Surrogate-model predictions for possibly hypothetical materials (not simulated directly)

ZnCl4 (#12); ML-r²SCAN+rVV10; energy distance from the lowest conduction band to the next 0.70 eV
Ag2Sb3Xe2F19 (P-1); ML-r²SCAN+rVV10; energy distance from the lowest conduction band to the next 0.91 eV
Ba3SbF11 (#58); ML-r²SCAN+rVV10; energy distance from the lowest conduction band to the next 0.25 eV
CaSrTaN3 (#15); ML-r2SCAN; energy distance from the lowest conduction band to the next 0.52 eV